Estimates, from a fitted model

# ML-estimated elastic stiffness constant C11 [GPa]; ML-estimated total thermal conductivity [W/(m K)]; ML-estimated melting temperature [K]
Co2Se3 (cobalt(III) selenide), 130, 2.59, 1200
OAlPd2, 210, 22.7, 1600
MnRuO, 290, 10.7, 1700
AlInAs2, 100, 8.0, 1400
Mn0.09Al0.91, 150, 28.7, 1100
NiTb2Se4, 110, 1.19, 1600
KRb2BiCl6, 31, 0.51, 850
Ca2ReO4, 200, 3.53, 2000
Mn2.97Pt0.03In, 120, 5.3, 1300
AgSb, 90, 21.8, 690
CdH2, 47, 3.70, 450
F2, 6.3, 2.33, 78
Ti0.27Zr0.73, 140, 17.1, 1700
Fe0.6Ge0.4, 230, 4.31, 1200
BaSr2Zr2O7, 270, 2.14, 2500
Sc2Sb3N7, 180, 7.9, 1300